In place of calculations or measurements, all entries below give a machine-learned model's estimate of what the named method would yield. Some random noise has been added.

For the best-site segregation energy (interface minus semiconductor interior) for vanadium at an interstitial site at the buried interface of NbGe2-covered SiGe(110) (remark: an idealized interface), the ML-predicted r2SCAN value is -1.64 eV.
In the ML-predicted r2SCAN description of a substitutional S atom at the interface that SiGe(001) forms with ReSi (remark: an idealized interface), the segregation energy (final minus initial energy as the dopant leaves the semiconductor interior for the best interface site) is about -2.3 eV.
Checked the ML-predicted HSE06 full dissociation energy (cost of separating the cluster into a vacancy and individual dopants, all neutral) for the BInV cluster in silicon and got about 2.9 eV.
ML-predicted HSE06 puts the interstitial binding energy (relative to the existing neutral cluster and a distant neutral interstitial, positive if bound) for germanium containing the Zn_i defect attached to a vacancy decorated with four B on adjacent substitutional sites at 3.9 eV.
For S occupying one Ge site directly beside Pd at an interstitial site in germanium, the defect-pair binding energy (all species neutral, positive for attraction) at the ML-predicted HSE06 level of theory is 1.2 eV.
The ML-predicted HSE06 complex binding energy (sum of the two neutral formation energies minus that of the neutral pair) for the 1NN complex of a single H atom replacing O with Bi substituting for Y in bixbyite Y2O3 is about 3.39 eV.
This section concerns the Cu(111)/Co2Si-type Ni2Si(210) interface with C at a coverage of 0.82 ML (remark: not checked against measurements), whose work of separation after relaxation in ML-predicted r2SCAN is 1.4 J/m2.
The ML-predicted r2SCAN work of separation (relaxed, with the impurity staying on whichever surface gives the lower energy) for the Ir(001)/lithium metasilicate-type Li2SiO3(100) interface after the addition of 2.7 atoms of Cl per square nanometre (remark: not checked against measurements) is 0.1 J/m2.
Note on a pair of adjacent defects in SiGe comprising a single S atom replacing Si and C on the Ge sublattice: binding energy (energy released when two neutral defects form a neutral pair) with ML-predicted HSE06 is 0.8 eV.
The ML-predicted HSE06 prediction for the binding energy (drop in energy from two distant neutral defects to one neutral pair) of the Pt-on-Te substitution paired with S on the Mo sublattice at nearest-neighbour distance in monolayer MoTe2 is 1.4 eV.
Note on one Au atom in place of a host Si atom adjacent to one Au atom in place of a host Si atom in 4H-SiC (remark: all defects neutral): pair binding energy with ML-predicted HSE06 is 1.5 eV.
The ML-predicted HSE06 value of the vacancy-dopant cluster binding energy (amount by which the neutral cluster lies below all its isolated neutral parts) for the B3SiV cluster in germanium is -0.16 eV.
